Predictions of a model fitted to DFT (not first-principles results):

Fe₅₅Zr₂₀Hf₁₅P₁₀ glass
functional: ML-r²SCAN
remark: a learned potential made the glass
mass density: 8.53 g/cm³

Ge1 Ir1 Se1 (space group #2), F-for-Se substitution
functional: ML-r2SCAN+rVV10 with HSE06 band edges
remark: further charges may be stable
(0/+) thermodynamic transition level above the valence band edge: 0.54 eV

Cu2 Ge4 O13 Sc2 (space group #11)
functional: ML-r²SCAN
optical dielectric constant: 3.61

As₁₄Te₄₇Se₃₉ glass
functional: an ML model of a learned potential
mass density: 5.05 g/cm³

Be2AlSbTe2 (space group Cc)
functional: ML-r2SCAN+rVV10
remark: without LO-TO splitting
highest-frequency Γ mode without LO–TO splitting: 504 cm-1

Be1 Lu3 Sb3 Te1 (space group #217)
functional: ML-HSE06
estimated bandgap: 0.15 eV

Ag2TaXeF11 (space group P1), interstitial F
functional: ML-r2SCAN+rVV10 with HSE06 band edges
remark: further charges may be stable
acceptor ionization energy (-/0): 1.12 eV

Ti3WN4 (space group Cmmm)
functional: ML-PBEsol
K0: 324 GPa

HfTi3Sn2 (space group Fmm2)
functional: ML-r²SCAN
shear modulus G: 66 GPa

Ge₀.₆₂₅Si₀.₃₇₅/Ge₀.₁₈₇₅Si₀.₈₁₂₅ interface, strained to Si (001)
functional: ML-HSE06+SOC
remark: this method failed a lab check
valence band offset (first layer relative to the second layer): 0.46 eV

cubic BaZrO₃(100) deposited on cubic CdSe(100)
functional: ML-r2SCAN+rVV10 with HSE06 band edges
valence band offset (film relative to the substrate): -1.46 eV

Ru1 Si3 Y3 (space group #12)
functional: ML-r²SCAN
heat of formation: -0.90 eV per atom

TaV3 (space group Fm-3m), (100) surface
functional: ML-r²SCAN
surface energy σ: 2.49 J/m^2

Ca2 P2 Se6 (space group #148)
functional: ML-r2SCAN+rVV10
electron effective mass m*: 1.02 m0

amorphous Sc47Ta32Si21 oxide
functional: an ML model of a learned potential
mass density: 4.92 g/cm³

Si₀.₈₅W₀.₁₅O₁.₈₁₄N₀.₂₂₄ glass
functional: ML-r2SCAN with HSE06's shift
remark: a learned potential made the glass; this method failed a lab check
estimated Tauc gap energy ET: 4.33 eV